Estimates, from a fitted model

Columns: ML-estimated band gap [eV]; ML-estimated bulk modulus [GPa]; ML-estimated Debye temperature [K]; ML-estimated Young's modulus [gigapascals]
PRu₀.₉₆Cr₀.₀₄S | 1.06 166 567 280
Zr₀.₅Ti₀.₅S₃ | 1.39 46.7 318 66
ZnGd₂O₆ | 4.51 130 364 128
Mg2Ge0.94Si0.06 | 0.70 54 487 103
Si₀.₉₉Ge₀.₀₁ | 1.11 95 621 152
Rb2S6Sn2Zn | 2.74 20.1 192 30.3
Sn₀.₃Ge₀.₇Se | 1.00 35.2 203 40.7
Cmcm SrRhClO2 | 1.84 67 272 80